This document contains no calculations or measurements, only machine-learned estimates of what each named method would give. Some random noise has been added.

The short answer is that the estimated DFT (r2SCAN) dopant segregation energy for Te substituting for Si at the YGa6 (relaxed from COD 1523759)/SiGe(001) interface (remark: an idealized interface) is -0.9 eV.
When one Zn atom in an interstitial position in the interfacial region of Mo3Si/Si(111) (remark: an idealized interface) is treated with estimated DFT (r2SCAN), the interface segregation energy is -0.97 eV.
For the interfacial segregation energy of Zn substituting for Si at the interface that Si(111) forms with Li (bcc) (remark: an idealized interface), estimated DFT (r2SCAN) yields -1.4 eV.
For the best-site segregation energy (interface minus semiconductor interior) for an interface between alpha-FeSi2 (tetragonal) and SiGe(001) containing N at an interstitial site (remark: an idealized interface), the estimated DFT (r2SCAN) value is -1.4 eV.
Here the interface segregation energy for an interface between Tl and SiGe(110) containing interstitial Pd (remark: an idealized interface) is given by estimated DFT (r2SCAN) as -1.3 eV.
Question: For As occupying one Si site in the interfacial region of SrGe/Si(110) (remark: an idealized interface), what is the energy of segregation (dopant at the optimal interface site minus dopant in the semiconductor) in estimated DFT (r2SCAN)? Answer: -1.3 eV.
Based on estimated DFT (r2SCAN), the segregation energy for an extra Cr atom between lattice sites at the interface of CoSi2 (fluorite type) on Ge(001) (remark: an idealized interface) is estimated at about -4.1 eV.
Using estimated DFT (r2SCAN), we find that the segregation energy (minimum dopant energy over interface sites minus its energy within the semiconductor) for one N atom in an interstitial position where Sc3RuC4 (relaxed from COD 4302610) meets Si(110) (remark: an idealized interface) is -3.1 eV.
